Interstitial O in AgGaO2 in R-3m was studied in ML-HSE06 (remark: further charges may be stable), where its E(+/0) - E_VBM equals 0.59 eV. Within ML-r2SCAN+rVV10, Sm(HSeO₃)(SeO₃)·2H₂O in P2₁2₁2₁ is found to have a hole effective mass of 7.2 m0. Zn₃RuO₅ in Pmma was studied in ML-r2SCAN+U, where its hole effective mass equals 2.64 m0. VWRh₂ in P4/mmm was studied in ML-r²SCAN, where its predicted band gap E_g equals 0.00 eV. La₃YAl₈ in R3m was studied in ML-r²SCAN, where its incompressibility equals 72 GPa. Within ML-r²SCAN, a neutral copper vacancy in TiCu₂Si in I4₁/amd (copper-rich environment) is found to have an E_form of 0.90 eV. A (101) slab of MnRuSn in Pnma was studied in ML-r²SCAN, where its workfunction equals 4.27 eV. non-crystalline Al₀.₇₈Si₀.₂₂O₁.₆₁ was studied in ML-HSE06 (remark: a learned potential made the glass), where its predicted E_g (with band tails) equals 5.42 eV.